ML estimates for materials that may not exist

When SiTeSe [#31] is calculated with ML-rev-vdW-DF2, the E$_{form}$ is -0.15 eV per atom.